ML estimates for possibly hypothetical materials (not simulated directly):

With ML-r2SCAN+rVV10, we obtain for Al₀.₆₉Hf₀.₁₃La₀.₁₂Si₀.₀₆O₁.₅₉ glass (remark: a learned potential made the glass) a density (d) of 4.58 g/cm^3.
With ML-r2SCAN0, we obtain for V_O× in beta-Zr₂O₉P₂ (in the oxygen-rich limit) an energy of formation of 4.77 eV.
Calculations on crystalline RuN on amorphous ZrO2 with 4.5 O/nm² between them with ML-r²SCAN (remark: a learned potential made the glass) yield a work of separation W_sep without relaxation of 2.99 J m-2.
Calculations on the AgYBr₂F₂ (1 0 0) surface (space group Cmmm, #65) with ML-r²SCAN yield a surface energy σ of 0.17 J m-2.
With ML-r2SCAN+rVV10, we obtain for B₀.₆₂Nb₀.₃₈O₁.₈₈ glass (remark: a learned potential made the glass) an E_form of -2.63 eV per atom.
Calculations on LaTi7O12 (space group P1) with ML-r2SCAN+U yield a compression modulus of 173 GPa.
With ML-r2SCAN and r2SCAN+rVV10, we obtain for AcLaSe₃ (space group P2₁/m, #11) an εs of 18.4.
With ML-r2SCAN+rVV10, we obtain for the U₂FeSe₅ (1 1 1̄) surface (space group C2/c, #15) a surface energy σ of 0.70 J m-2.
Calculations on the CdV–amorphous HfO₂ interface with ML-r²SCAN (remark: a learned potential made the glass) yield a work of separation W_sep without relaxation of 0.93 J m-2.
Calculations on the Ga₂V₃Ti₃ (1 1 2) surface (space group Pmm2, #25) with ML-r²SCAN yield a surface energy σ of 2.05 J m-2.
Calculations on K6Hf14Sb2RhN17 (space group P3m1) with ML-r²SCAN yield a Drude plasma energy ħΩ_p of 2.80 eV.
Calculations on the 4H-SiC–amorphous AlNO₄ interface with ML-r2SCAN with hybrid band edges (remark: a learned potential made the glass; this method failed a lab check) yield a conduction band offset of the insulator with respect to the semiconductor of 1.50 eV.
With ML-HSE06 + SOC, we obtain for the interface of CdS₀.₅Se₀.₅ with In₀.₂₅Al₀.₇₅As on InP(001) (remark: this method failed a lab check) a conduction band offset of the second layer with respect to the first layer of 0.94 eV.
Calculations on Ga_Ge in GaAgGeS₄ (space group I4̄, #82) with ML-DD-RSH-CAM (remark: further charges may be stable) yield a (0/-) charge transition level above the VBM of 0.78 eV.
With ML-r2SCAN on a learned potential's paths, we obtain for Mn vacancy migration in IrMn₄Ta (space group P3m1, #156) (path: the easiest) a migration barrier of 1.08 eV.
Calculations on the Zn (0001)/YOF (0001) interface with ML-r2SCAN+rVV10 with HSE06 band edges yield an n-type Schottky barrier height of 2.88 eV.